ML-HSE06 predicts that the PtZn$_{2}$O$_{4}$(100) surface in Cm, No. 8 (from the bulk band edges) has an ionization energy of 6.48 eV.

ML-r²SCAN gives the MoSrBa$_{2}$O$_{6}$(111) surface in Fm-3m, No. 225 (from the bulk band edges) an ionization energy of 3.09 eV.

ML-HSE06 gives the (001) surface of FePO3F·3H2O in P-1 (from the bulk band edges) an ionization energy of 5.81 eV.

ML-r²SCAN predicts that the WSr$_{3}$O$_{6}$(21-34) surface in R-3, No. 148 (from the bulk band edges) has an ionization energy of 4.91 eV.

ML-HSE06 predicts that the RbNS$_{2}$O$_{4}$F$_{2}$(10-2) surface in P2$_{1}$/c, No. 14 (from the bulk band edges) has an ionization energy of 8.84 eV.

ML-r2SCAN+U gives the (110) surface of Mg4Mn2VPtO8 in C2 (from the bulk band edges) an ionization energy of 3.65 eV.

ML-HSE06 predicts that the Ca$_{4}$SbAsO(110) surface in I4mm, No. 107 (from the bulk band edges) has an ionization energy of 2.72 eV.

ML-HSE06 gives the TbRbS$_{2}$(10-11) surface in R-3m, No. 166 (from the bulk band edges) (remark: 4f levels left out) an ionization energy of 4.84 eV.

ML-r2SCAN+U gives the Mn$_{4}$Co$_{2}$O$_{11}$(201) surface in P-1, No. 2 (from the bulk band edges) an ionization energy of 7.18 eV.

ML-r²SCAN predicts that the NiGd$_{2}$O$_{4}$(150) surface in Cmce, No. 64 (from the bulk band edges) has an ionization energy of 4.75 eV.

ML-r2SCAN+rVV10 predicts that the (100) surface of C11H10N2O3 in P21/m (from the bulk band edges) has an ionization energy of 5.23 eV.

ML-r2SCAN+rVV10 predicts that the ScAg$_{2}$AsSe$_{4}$(101) surface in Imma, No. 74 (from the bulk band edges) has an ionization energy of 4.68 eV.

ML-r²SCAN predicts that the (100) surface of SmTaO4 in P2/c (from the bulk band edges) (remark: 4f levels left out) has an ionization energy of 7.09 eV.

ML-HSE06 predicts that the AgScBaSe$_{2}$S(021) surface in Cmcm, No. 63 (from the bulk band edges) has an ionization energy of 5.46 eV.

ML-r²SCAN gives the BiBaO$_{2}$Br(010) surface in Cmcm, No. 63 (from the bulk band edges) an ionization energy of 6.16 eV.

ML-HSE06 gives the NbGaO$_{4}$(001) surface in C2/m, No. 12 (from the bulk band edges) an ionization energy of 8.11 eV.

ML-r2SCAN+rVV10 gives the SnSrAg$_{2}$Se$_{4}$(001) surface in I-42m, No. 121 (from the bulk band edges) an ionization energy of 5.03 eV.

ML-HSE06 predicts that the AgCaTeF(100) surface in P4/nmm, No. 129 (from the bulk band edges) has an ionization energy of 4.45 eV.

ML-HSE06 gives the Cs$_{2}$Hf$_{3}$O$_{8}$(114) surface in Immm, No. 71 (from the bulk band edges) an ionization energy of 5.39 eV.

ML-HSE06 gives the (20-1) surface of CaAu2(SeO4)4 in C2/m (from the bulk band edges) an ionization energy of 9.85 eV.

ML-HSE06 predicts that the CuSrSeF(100) surface in P4/nmm, No. 129 (from the bulk band edges) has an ionization energy of 4.05 eV.

ML-HSE06 gives the (001) surface of SnCu2S4O16 in C2/c (from the bulk band edges) an ionization energy of 9.84 eV.

ML-r2SCAN+rVV10 gives the ZnGeF$_{4}$(100) surface in C2/c, No. 15 (from the bulk band edges) an ionization energy of 6.52 eV.

ML-HSE06 gives the ordered inverse spinel SnZn$_{2}$O$_{4}$(001) surface in P4$_{1}$22, No. 91 (from the bulk band edges) an ionization energy of 7.27 eV.

ML-r²SCAN predicts that the (201) surface of NiGaSiO4F in C2/c (from the bulk band edges) has an ionization energy of 7.69 eV.

ML-HSE06 gives the Tl$_{2}$IF$_{3}$(010) surface in Cmcm, No. 63 (from the bulk band edges) an ionization energy of 6.12 eV.

ML-HSE06 predicts that the TaCl$_{4}$F(105) surface in I-4, No. 82 (from the bulk band edges) has an ionization energy of 9.13 eV.

ML-HSE06 gives the AgLi$_{2}$Sb(110) surface in F-43m, No. 216 (from the bulk band edges) an ionization energy of 3.74 eV.

ML-r2SCAN+U predicts that the (110) surface of Ba2LaSbO6 in Pn-3 (from the bulk band edges) has an ionization energy of 5.10 eV.

ML-HSE06 predicts that the C$_{6}$H$_{18}$Si$_{2}$Te(20-1) surface in C2/c, No. 15 (from the bulk band edges) has an ionization energy of 5.27 eV.

ML-r2SCAN+rVV10 gives the HfBa$_{2}$Te$_{2}$S$_{2}$(001) surface in I4/mmm, No. 139 (from the bulk band edges) an ionization energy of 4.98 eV.

ML-HSE06 predicts that the Sc$_{2}$Ba$_{4}$Te$_{2}$S$_{5}$(101) surface in P4/mbm, No. 127 (from the bulk band edges) has an ionization energy of 4.82 eV.